Estimated by a model fitted to DFT

| Crystal | Functional | Remark | Result |
|---|---|---|---|
| Re(0001) on SiC(110) (zinc blende structure) | ML-predicted r2SCAN+rVV10 | this method failed its lab check | reversible work per unit area to separate the interface into two free surfaces 4 J/m² |
| TaP(101) [I4_1md]/Co2FeAl(111) [Fm-3m] junction | ML-predicted r2SCAN+rVV10 | - | work per unit area to separate the interface into two free surfaces 4.14 J/m² |
| Ag2F(10-10) [P-3m1]/Tm2O2S(01-11) [P-3m1] junction | ML-predicted r2SCAN+rVV10 | this method failed a lab check: work of separation | work per unit area to separate the interface into two free surfaces 1.04 J/m² |
| Bi(0001) on ZrO2(001) (tetragonal zirconia structure) | ML-predicted r2SCAN+rVV10 | this method failed a lab check: a work of adhesion's change between two substrates | reversible work per unit area to separate the interface into two free surfaces 0.34 J/m² |